Estimated by a model fitted to DFT

{"compound": "WS2(0001) on a Rb2PtS2(011) substrate", "method": "ML-predicted r²SCAN+rVV10", "work of separation per unit area [J/m^2]": 0.33}
{"compound": "FeNi3(110) on a Co2Si(001) substrate", "method": "ML-predicted r²SCAN+rVV10", "work of separation per unit area [J/m^2]": 5.52}
{"compound": "Mo2N(001) on a MgPd(110) substrate", "method": "ML-predicted r²SCAN+rVV10", "work of separation per unit area [J/m^2]": 2.7}
{"compound": "ThNi2(10-11) on an AlN(10-10) substrate", "method": "ML-predicted r²SCAN+rVV10", "remark": "this method failed a lab check: work of separation", "work of separation per unit area [J/m^2]": 2.79}
{"compound": "YNi2(110) on a Sr4As2O(001) substrate", "method": "ML-predicted r²SCAN+rVV10", "remark": "this method failed a lab check: work of separation", "work of separation per unit area [J/m^2]": 1.56}
{"compound": "Fm-3m ThN(111) on Pm-3m TbHg(110)", "method": "ML-predicted r²SCAN+rVV10", "work of separation per unit area [J/m^2]": 2.47}
{"compound": "YNi2(111) on a Sb2Te3(0001) substrate", "method": "ML-predicted r²SCAN+rVV10", "remark": "this method failed a lab check: work of separation", "work of separation per unit area [J/m^2]": 2.03}
{"compound": "ZrW2(100) on a Ta2B(001) substrate", "method": "ML-predicted r²SCAN+rVV10", "work of separation per unit area [J/m^2]": 5.11}
{"compound": "ScGe2(010) on a CaZn2P2(10-11) substrate", "method": "ML-predicted r²SCAN+rVV10", "remark": "this method failed a lab check: work of separation", "work of separation per unit area [J/m^2]": 1.54}
{"compound": "Co2Al9(101) on an AuZn(110) substrate", "method": "ML-predicted r²SCAN+rVV10", "work of separation per unit area [J/m^2]": 2.46}
{"compound": "P4/mmm FePt(001) on P4/nmm PbBrF(001)", "method": "ML-predicted r²SCAN+rVV10", "remark": "this method failed a lab check: work of separation", "work of separation per unit area [J/m^2]": 0.8}
{"compound": "rhombohedral InSe(0001) on a Ba2ZnSb2(110) substrate", "method": "ML-predicted r²SCAN+rVV10", "work of separation per unit area [J/m^2]": 0.33}